These calculated values have been blurred a little, so none is exact.

In approximate HSE06 + SOC, the Φ_Bn shift associated with the P-on-Ge defect in atomic layer 3 (site 2, next to 3 Ge and 1 Si atoms) of the Si₀.₅Ge₀.₅/amorphous Ni₀.₅₀(Si,Ge)0.50 junction, sample 3 is about -0.5 eV.
For S in a void of the film (site 3, with 3 Ti, 3 Ge and 2 Si as neighbours) at a contact of amorphous Ti0.50(Si,Ge)0.50 on Si0.5Ge0.5, sample 5, the Φ_Bn shift expected from approximate r2SCAN (VASP, relaxed) is -0.03 eV.
We report the approximate HSE06 + SOC Φ_Bn shift for As substituting for Si in atomic plane 4 of the interface between amorphous Ti₀.₆₂(Si,Ge)0.38 and Si₀.₅Ge₀.₅ (site 2, coordinated by 2 Ge and 2 Si, sample 1) as about -0.88 eV.
Note on the arsenic impurity occupying silicon site 1 in plane 3, surrounded by 4 Si, at an amorphous Ti₀.₃₃Si₀.₆₇ contact on silicon (sample 3): Φ_Bn shift with approximate r2SCAN (VASP, relaxed) is -0.79 eV.
[approximate r2SCAN (Ansatz, unrelaxed, k points: 2)] The Φ_Bn shift for the arsenic impurity occupying silicon site 4 in plane 4, surrounded by 4 Si, at an amorphous Ti₀.₅₀Si₀.₅₀ contact on silicon (sample 26) is about -0.33 eV.
The value we adopt for the approximate r2SCAN (VASP, relaxed, spin orbit: False) Φ_Bn shift of In in a void of the film (site 1, with 1 Ti and 8 Si as neighbours) at a contact of amorphous Ti0.50Si0.50 on Si, sample 25 is about 0.25 eV.
For Ga substituting for Ge on the film side of the interface between Ge and amorphous Ti₀.₅₀Ge₀.₅₀ (sample 1, site 7, coordinated by 7 Ti and 1 Ge), the Φ_Bn shift at the approximate r2SCAN (VASP, relaxed, force limit: 0.01) level of theory is 0.0 eV.
[approximate HSE06 + SOC] The Φ_Bn shift for Sn substituting for Si in atomic plane 1 of the interface between amorphous Ti₀.₅₀(Si,Ge)0.50 and Si₀.₅Ge₀.₅ (site 1, coordinated by 2 Ge and 2 Si, sample 13) is 0.02 eV.
Property: Φ_Bn shift; system: P for Si in the film (site 2, with 2 Ti and 4 Si as neighbours) at a contact of amorphous Ti0.50Si0.50 on Si, sample 8; approximate HSE06 + SOC value: 0.13 eV.
For the sulfur impurity occupying silicon site 2 in plane 1, surrounded by 4 Si, at an amorphous Ti₀.₃₃Si₀.₆₇ contact on silicon (sample 4), the Φ_Bn shift expected from approximate r2SCAN (VASP, relaxed) is -0.3 eV.
Q: What is the approximate HSE06 + SOC Φ_Bn shift for P for Si in the film (site 8, with 4 Ti and 5 Si as neighbours) at a contact of amorphous Ti0.50Si0.50 on Si, wide sample 4? A: about 0.01 eV.
If approximate HSE06 + SOC is used for Al substituting for Si in atomic plane 4 of the interface between amorphous Ti₀.₅₀(Si,Ge)0.50 and Si₀.₅Ge₀.₅ (site 1, coordinated by 2 Ge and 2 Si, sample 14), the resulting Φ_Bn shift is about 0.86 eV.
What does approximate HSE06 + SOC give for the Φ_Bn shift of C for Ge in the film (site 1, with 3 Ti and 3 Ge as neighbours) at a contact of amorphous Ti0.50(Si,Ge)0.50 on Si0.5Ge0.5, sample 2? 0.19 eV.
